Surrogate-model predictions

cubic LaMg$_2$(111) on zircon-type CaCrO$_4$(110) | ML-r2SCAN+rVV10 (remark: this method failed a lab check: work of separation) | W$_{sep}$: 3.26 J/m^2
Cmcm ScGe(001) on Im-3m V(111) | ML-r2SCAN+rVV10 | W$_{sep}$: 3.5 J/m^2
P42/mnm TaO2(110) on Fm-3m PbS(111) | ML-r2SCAN+rVV10 (remark: this method failed a lab check: work of separation) | W$_{sep}$: 0.6 J/m^2
orthorhombic Cu$_2$GeTe$_3$(010) on tetragonal CoPt(101) | ML-r2SCAN+rVV10 | W$_{sep}$: 1.64 J/m^2
orthorhombic YGe(111) on bct In(001) | ML-r2SCAN+rVV10 | W$_{sep}$: 1.28 J/m^2
cubic BeS(111)A on tetragonal LaOF(101) | ML-r2SCAN+rVV10 | W$_{sep}$: 1.32 J/m^2
cubic YPt$_3$(110) on tetragonal RuIn$_3$(101) | ML-r2SCAN+rVV10 (remark: this method failed a lab check: work of separation) | W$_{sep}$: 3.36 J/m^2
cubic Nb$_3$Sn(111) on rhombohedral Ca$_2$PI(0001) | ML-r2SCAN+rVV10 (remark: this method failed a lab check: work of separation) | W$_{sep}$: 0.51 J/m^2
orthorhombic YSi(111) on tetragonal Pt$_2$Si(101) | ML-r2SCAN+rVV10 | W$_{sep}$: 2.92 J/m^2
CsCl-type TbMg(100) on tetragonal Sr$_2$ZnN$_2$(001) | ML-r2SCAN+rVV10 (remark: this method failed a lab check: work of separation) | W$_{sep}$: 2.2 J/m^2
trigonal CaI$_2$(0001) on rhombohedral Sr$_2$NBr(0001) | ML-r2SCAN+rVV10 | W$_{sep}$: 0.17 J/m^2
tetragonal Sr$_3$Ti$_2$O$_7$(001) on cubic CsF(100) | ML-r2SCAN+rVV10 | W$_{sep}$: 0.31 J/m^2
cubic BaSnO$_3$(100) on cubic perovskite KTaO$_3$(100) | ML-r2SCAN+rVV10 | W$_{sep}$: 1.19 J/m^2
orthorhombic Zr$_2$Se(010) on cubic GaSb(110) | ML-r2SCAN+rVV10 (remark: this method failed a lab check: work of separation) | W$_{sep}$: 1.93 J/m^2
orthorhombic YSi(010) on L-Mg$_2$NF(101) | ML-r2SCAN+rVV10 (remark: this method failed a lab check: work of separation) | W$_{sep}$: 1.19 J/m^2
orthorhombic CrB(111) on trigonal Nd$_2$O$_2$Se(01$\bar{1}$1) | ML-r2SCAN+rVV10 (remark: this method failed a lab check: work of separation) | W$_{sep}$: 1.65 J/m^2
hexagonal ZrNi$_3$(0001) on rhombohedral MgB$_9$N(0001) | ML-r2SCAN+rVV10 (remark: this method failed a lab check: work of separation) | W$_{sep}$: 4.99 J/m^2
P63/mmc Hf2S(0001) on Im-3m Li(100) | ML-r2SCAN+rVV10 | W$_{sep}$: 2.3 J/m^2
tetragonal SnO$_2$(101) on monoclinic HfS$_3$(001) | ML-r2SCAN+rVV10 | W$_{sep}$: 0.3 J/m^2
cubic Mg$_2$Si(110) on cubic ScPdSb(110) | ML-r2SCAN+rVV10 | W$_{sep}$: 2.05 J/m^2
cubic TmAu(111) on hexagonal KSnAs(10$\bar{1}$0) | ML-r2SCAN+rVV10 (remark: this method failed a lab check: work of separation) | W$_{sep}$: 1.51 J/m^2
B2 HoHg(111) on rhombohedral KNdTe$_2$(0001) | ML-r2SCAN+rVV10 (remark: this method failed a lab check: work of separation) | W$_{sep}$: 0.65 J/m^2
tetragonal FeGa$_3$(111) on trigonal CaMg$_2$As$_2$(0001) | ML-r2SCAN+rVV10 | W$_{sep}$: 1.21 J/m^2
tetragonal AcOCl(001) on trirutile-type MgTa$_2$O$_6$(100) | ML-r2SCAN+rVV10 | W$_{sep}$: 0.62 J/m^2
P63/mmc Dy(10-10) on I4/mcm Cr5B3(001) | ML-r2SCAN+rVV10 | W$_{sep}$: 3.99 J/m^2
cubic ScAl$_3$(100) on cubic CdTe(100) | ML-r2SCAN+rVV10 (remark: this method failed a lab check: work of separation) | W$_{sep}$: 0.88 J/m^2
tetragonal AlInP$_2$(100) [zincblende (110)] on tetragonal CaHCl(001) | ML-r2SCAN+rVV10 | W$_{sep}$: 0.3 J/m^2
tetragonal Ca4Bi2O(001) grown on tetragonal K2PtCl4(001) | ML-r2SCAN+rVV10 | W$_{sep}$: 0.36 J/m^2
body-centered cubic V(111) on trigonal CaMg$_2$As$_2$(0001) | ML-r2SCAN+rVV10 (remark: this method failed a lab check: work of separation) | W$_{sep}$: 2.47 J/m^2
I41/amd Sn(110) on I4/mmm Ca2ZnN2(110) | ML-r2SCAN+rVV10 (remark: this method failed a lab check: work of separation) | W$_{sep}$: 0.95 J/m^2
tetragonal MoO$_2$(001) on α-GaF$_3$(10$\bar{1}$4) | ML-r2SCAN+rVV10 (remark: this method failed a lab check: work of separation) | W$_{sep}$: 1.56 J/m^2
Nb$_2$O$_5$(100) with a La(111) overlayer | ML-r2SCAN+rVV10 (remark: this method failed a lab check: a work of adhesion's change between two substrates) | W$_{sep}$: 2.24 J/m^2